Values estimated by a neural network for materials that may not exist:

[ML-DFT-r2SCAN] melt-quenched amorphous GeAlOx (Ge:Al = 86:14) (remark: a learned potential made the glass): static dielectric constant = 6.0
[ML-DFT-r2SCAN] melt-quenched amorphous Si₀.₆₃Na₀.₃₇Ox (remark: a learned potential made the glass): static dielectric constant = 5.5